A fitted model's guesses for possibly hypothetical materials (not simulated directly):

ML-r²SCAN run on Ga2V2Zn (space group I4/mmm, tetragonal) finished: free-carrier plasma frequency = 3.40 eV